ML-r2SCAN+rVV10 gives an In(101)/FeSi-type RhSi(001) stack (remark: this method failed a lab check) a W_sep of 1.73 J m⁻².

ML-DFT (r2SCAN) gives Y2MnGa6 intermetallic (space group R3) a plasma energy of 2.72 eV.

ML-r2SCAN with HSE06 band edges gives Lu5Si3 on top of c-BN(110) (remark: this method failed a lab check) an electron Schottky barrier of 2.78 eV.

ML-hybrid DFT (HSE06) gives KSbS2 (space group P61) an ion-clamped dielectric constant of 4.98.

ML-hybrid DFT (HSE06) predicts that a tungsten antisite on the indium site (W_In) in orthorhombic indium tungstate (remark: further charges may be stable) has a (0/−) defect level above the top of the valence band of 5.27 eV.

ML-DFT (r2SCAN) predicts that the (0001) surface plane of SrMg3Zn3 intermetallic (space group P6_3/m) has a γ_surf of 0.71 J m⁻².

ML-DFT (r2SCAN) gives amorphous SiO2/HfO2 with a mixed-oxide dipole layer (75% Sc, 25% Sn) (remark: a learned potential made the glass; this method failed a lab check; the HfO2 is largely crystalline) a ΔVth of -0.148 V.

an ML model of a dielectric-dependent hybrid with spin–orbit coupling predicts that PbZr0.25Ge0.75O3/SrSnO3 on K0.5Na0.5TaO3(001) (remark: this method failed a lab check) has a conduction-band offset (SrSnO3 minus PbZr0.25Ge0.75O3) of 0.09 eV.

ML-hybrid DFT (HSE06) gives amorphous Ge39Sb12Te49 (remark: a learned potential made the glass) a predicted Eg (without band tails) of 1.20 eV.

ML-DFT (r2SCAN) predicts that Ti3Pa2ZrHf3N9 (space group P-4m2) has a K0 of 260 GPa.

ML-DFT (r2SCAN) gives crystalline Ru3W on amorphous HfO2 (remark: a learned potential made the glass; this method failed a lab check) an effective workfunction Φ_eff of 4.34 eV.

ML-r2SCAN+rVV10 predicts that 1L-antimonene supported on Ru(11-20) has an unrelaxed work of separation W_sep of 4.67 J m⁻².

ML-r2SCAN+rVV10 with HSE06 band edges gives a Hf(0001)/fluorite-type PbF2(110) stack an electron Schottky barrier of 2.06 eV.

ML-r2SCAN+rVV10 gives Ge6H7Cl2N (space group P21/c) an electron effective mass m* of 0.86 m₀.

ML-DFT (r2SCAN) predicts that the (2-1-11) surface of Mn6FN2 (space group P-31m) has a ΔE_F* (r2SCAN) of -1.46 eV.

ML-r2SCAN+rVV10 gives the (100) surface plane of yttrium ytterbium sulfide YYb3S6 (space group P2_1/m) a γ_surf of 0.87 J m⁻².

ML-DFT (r2SCAN) gives the silver thorium arsenide Ag2ThAs2 (space group P-3m1) a K0 of 85 GPa.

ML-DFT (r2SCAN) gives TiMn2GeS6 (space group R3) (at T = 300 K) a κL (isotopically pure) of 1.96 W/mK.

ML-r2SCAN+U gives ScMn2SbO6 (space group Amm2) a hole effective mass mh* of 4.3 m₀.

ML-hybrid DFT (HSE06) gives the titanium vanadium oxide Ti2VO5 (space group P2) a predicted band-gap energy of 1.16 eV.

ML-DFT (r2SCAN) gives amorphous Y54Se46 oxynitride with 37% N (remark: a learned potential made the glass) a predicted band gap including tail states of 2.57 eV.

ML-r2SCAN+rVV10 predicts that the chromium niobium boride CrNbB2 (space group Amm2) has a K0 of 290 GPa.

ML-r2SCAN+rVV10 gives bilayer Ag2BrF(H2O) (remark: this method failed a lab check) a work of separation W_sep of 0.571 J m⁻².

ML-r2SCAN+rVV10 gives the barium silver antimonide BaAg3Sb2 (space group C2/m) a K0 of 55 GPa.

ML-DFT (r2SCAN) predicts that the calcium nickel gold boride CaNi2AuB (space group I4mm) has a K0 of 121 GPa.

ML-DFT (r2SCAN) gives a pair of Li_Al and Al_Li antisite defects in lithium aluminum copper oxide Li10Al5CuO13 (space group Pbca) (charge: 0) an antisite pair formation energy (nearby sites) of 1.18 eV.

ML-DFT (r2SCAN) predicts that Sc4Rh2NiGa intermetallic (space group R-3m) has a plasma energy of 4.55 eV.

ML-DFT (r2SCAN) predicts that a neutral missing copper atom (v_Cu) in CdCu2GeTe4 (space group Pmn2_1) (Cu-rich chemical potentials) has a defect formation energy of 0.09 eV.

ML-DFT (r2SCAN) predicts that the scandium vanadium nitride ScV2N2 (space group R-3m) has a ΔEf of -1.42 eV/atom.

ML-DFT (r2SCAN) predicts that IrPd3Pt4 intermetallic (space group I4/mmm) has a plasma energy of 5.50 eV.

ML-r2SCAN+rVV10 gives CrB4(100) (Pnnm) on BaGeF6(11-20) (R-3m) (remark: this method failed a lab check) a W_sep of 0.83 J m⁻².

ML-r2SCAN+rVV10 predicts that ThN(100) (Fm-3m) on Mo(110) (Im-3m), fit 3 (remark: this method failed a lab check) has a W_sep of 2.84 J m⁻².